At the ML-HSE06+SOC level, an AlSb/In0.4375Al0.5625As0.3125P0.1875Sb0.5 heterostructure, pseudomorphic on In0.875Al0.125As(001) (remark: this method failed a lab check) shows an E_v(first layer) - E_v(second layer) of 0.20 eV.
According to ML-r2SCAN+U, BaCu14O8 [Pban] has a bulk modulus of 70 GPa.
According to ML-r2SCAN meta-GGA, HfTi7Bi2C4S2 [#225] has an electrical resistivity at 300 K of 45.9 μΩ cm.
According to ML-r2SCAN+rVV10, Cu2ZnSiTe2Se2 (30-1) [#5] has a specific surface energy of 0.55 J/m².